Surrogate-model predictions

crystal & functional & remark & work of separation [J/m²] \\
\hline
Sb(0001) [R3̄m]/Sc₃InN(100) [Pm3̄m] & ML-predicted r2SCAN+rVV10 & - & 1.35 \\
P4/mmm CoPt(101) on P42/mnm FeF2(001) & ML-predicted r2SCAN+rVV10 & this method failed a lab check: work of separation & 1.04 \\
TmMg(100) [Pm3̄m]/Li(110) [Im3̄m] & ML-predicted r2SCAN+rVV10 & - & 1.47 \\
ScSi(001) [Cmcm]/Mo₃Al₂C(100) [P4₁32] & ML-predicted r2SCAN+rVV10 & - & 3.07 \\
Ta₃B₂(100) [P4/mbm]/Ti₅Se₄(110) [I4/m] & ML-predicted r2SCAN+rVV10 & - & 1.91 \\
Ti₃Se₄(101̄0) [P6₃/m]/Ru₇B₃(101̄0) [P6₃mc] & ML-predicted r2SCAN+rVV10 & - & 2.96 \\
C2/m CuAl(11-2) on R-3m Ca2AsI(10-14) & ML-predicted r2SCAN+rVV10 & this method failed a lab check: work of separation & 0.99 \\
Im-3m Mo(100) on Fm-3m NaF(100) & ML-predicted r2SCAN+rVV10 & this method failed a lab check: work of separation & 1.39 \\
NbTe₂(201̄) [C2/m]/ZnS(101̄0) [P6₃mc] & ML-predicted r2SCAN+rVV10 & this method failed a lab check: work of separation & 0.36 \\
Ti₃Se₄(101̄0) [P6₃/m]/RuAl(111) [Pm3̄m] & ML-predicted r2SCAN+rVV10 & - & 3.33 \\
Er(101̄0) [P6₃/mmc]/ZnS(110) [F4̄3m] & ML-predicted r2SCAN+rVV10 & this method failed a lab check: work of separation & 2.04 \\
Gd₂BiO₂(101) [I4/mmm]/Hf₂Ge(211) [I4/mcm] & ML-predicted r2SCAN+rVV10 & - & 2 \\